formula & space group & functional & result \\
\hline
Ag2MnF4 & P21/c & ML-r2SCAN meta-GGA & Young's modulus 37 GPa \\
tetragonal K4AgPO2F6 & I-4m2, tetragonal & ML-r2SCAN meta-GGA & predicted least direct gap slope with log volume -1.3 eV \\
Sr2AuZn2 & Amm2 & ML-r2SCAN meta-GGA & plasmonic quality −ε1/ε2 at 633 nm 1.1 \\
C2Mg6N & P-3m1 & ML-r2SCAN meta-GGA & net magnetic moment 0.00 μB/atom \\